ML-r2SCAN with spin–orbit coupling gives Sr2CuTeO6 (C2/m) a conduction-band spin splitting Δc of 0 meV.

ML-r2SCAN with spin–orbit coupling gives Si26H10Te4O4 (Pm) a conduction-band spin splitting Δc of 0 meV.

ML-r2SCAN with spin–orbit coupling gives monoclinic Br2CeCl4Rb2 (No. 12) a conduction-band spin splitting Δc of 0 meV.

ML-r2SCAN with spin–orbit coupling predicts that cubic AlH6KNa2 (No. 225) has a conduction-band spin splitting Δc of 0 meV.

ML-r2SCAN with spin–orbit coupling predicts that trigonal O8W2Zr (No. 164) has a conduction-band spin splitting Δc of 0 meV.

ML-r2SCAN with spin–orbit coupling gives tetragonal BeF5Rb3 (No. 140) a conduction-band spin splitting Δc of 0 meV.

ML-r2SCAN with spin–orbit coupling predicts that orthorhombic H6N6S6 (No. 57) has a conduction-band spin splitting Δc of 0 meV.

ML-r2SCAN with spin–orbit coupling predicts that K2Cd2(SO4)3 (P212121) has a conduction-band spin splitting Δc of 0 meV.

ML-r2SCAN with spin–orbit coupling gives orthorhombic Cd2HgS3 (No. 44) a conduction-band spin splitting Δc of 0 meV.

ML-r2SCAN with spin–orbit coupling predicts that orthorhombic B12CaN2 (No. 35) has a conduction-band spin splitting Δc of 0 meV.

ML-r2SCAN with spin–orbit coupling predicts that orthorhombic KLiS (No. 62) has a conduction-band spin splitting Δc of 0 meV.

ML-r2SCAN with spin–orbit coupling gives Ca2IrH5 (I4mm) a conduction-band spin splitting Δc of 0 meV.

ML-r2SCAN with spin–orbit coupling gives orthorhombic NO3PSr2 (No. 62) a conduction-band spin splitting Δc of 0 meV.

ML-r2SCAN with spin–orbit coupling predicts that rhombohedral AsCeNZn (No. 166) has a conduction-band spin splitting Δc of 0 meV.

ML-r2SCAN with spin–orbit coupling predicts that monoclinic CH3I3Te (No. 14) has a conduction-band spin splitting Δc of 0 meV.

ML-r2SCAN with spin–orbit coupling predicts that monoclinic CrF6Ga2Sc2Te (No. 12) has a conduction-band spin splitting Δc of 0 meV.

ML-r2SCAN with spin–orbit coupling gives hexagonal AlPS5SbSr (No. 194) a conduction-band spin splitting Δc of 0 meV.

ML-r2SCAN with spin–orbit coupling gives melilite-type Ca2O7Si2Zn a conduction-band spin splitting Δc of 0 meV.

ML-r2SCAN with spin–orbit coupling gives triclinic C22H28Cl2N4Ru (No. 2) a conduction-band spin splitting Δc of 0 meV.

ML-r2SCAN with spin–orbit coupling gives Cs3La2ScS6 (C2/m) a conduction-band spin splitting Δc of 0 meV.

ML-r2SCAN with spin–orbit coupling predicts that orthorhombic BaCsO4P (No. 62) has a conduction-band spin splitting Δc of 0 meV.

ML-r2SCAN with spin–orbit coupling predicts that triclinic H2Li2O14P4Si (No. 2) has a conduction-band spin splitting Δc of 0 meV.

ML-r2SCAN with spin–orbit coupling predicts that monoclinic Br3CsKLi (No. 11) has a conduction-band spin splitting Δc of 0 meV.

ML-r2SCAN with spin–orbit coupling predicts that orthorhombic B3BaF12K (No. 33) has a conduction-band spin splitting Δc of 0 meV.